Values estimated by a neural network for known or invented materials (not simulated directly).

Calculations on Sr6PtPd [C2/m] with ML-r2SCAN+rVV10 yield a plasma frequency of 2.5 eV.
Calculations on amorphous SiO2/HfO2 with an oxide layer of 50% Ac and 50% Li with ML-r2SCAN (remark: a learned potential made the glass; this method failed a lab check; the HfO2 is largely crystalline) yield a threshold shift of -0.76 V.
Calculations on tetragonal AsP$_2$Rh$_5$(114) [I4/mmm] with ML-r2SCAN yield a surface energy of 1.0 J/m².
With ML-r2SCAN+rVV10 with HSE06 band edges, we obtain for SrSn (010) deposited on CaS (100), coincidence cell 2 (remark: this method failed a lab check) an electron barrier of 0.3 eV.
Calculations on the NbN/GaP (001) interface with ML-r2SCAN yield an interface energy of 0.7 J/m².
With ML-HSE06, we obtain for an O interstitial (O$_{\mathrm{i}}$) in tetragonal Au$_2$BaO$_8$Sr$_4$ [I4/mmm] (remark: further charges may be stable) a transition level above valence band (0/-1) of 1.4 eV.
Calculations on a dilute Co solute in Al [Fm-3m] with ML-r2SCAN yield a heat of solution from its element of -0.7 eV.
With ML-r2SCAN, we obtain for monoclinic Cd$_4$MgS$_6$Zn [P2] an electron effective mass of 0.20 electron masses.